These calculated values have been blurred a little, so none is exact

compound	case	theory	result
BN	Pd_i^0, zinc-blende	approximate HSE06	energy barrier for diffusion (excluding formation) (in all three dimensions) 2.13 eV
zinc-blende GaSb	-3 state of Sc_Ga + V_Ga complex	approximate HSE06	migration barrier (in all three dimensions) 2.15 eV
Y2O3	interstitial Ag in charge state +1, bixbyite	approximate r2SCAN	energy barrier for diffusion (excluding formation) (in all three dimensions) 0.1 eV
fcc Rh	Re_Rh–V_Rh complex	approximate r2SCAN	activation energy for migration (in all three dimensions) 2.45 eV